Estimates, from a fitted model

Columns: ML-estimated band gap E_g [eV]; ML-estimated highest optical mode frequency [wavenumbers]
CuFe₀.₉₃Mn₀.₀₇O₂ (No. 166) 1.28 680
Nb6Ni3P4O24 2.82 1100
HYO₂ 5.80 2300
CuAs0.97Te0.03S 1.05 370
Na₃Al₆IO₁₀ (No. 62) 5.38 930
La₂VCuO₆ 0.97 700
LiMgP₀.₅V₀.₅O₄ 3.60 1000
SrHfSe3 1.51 240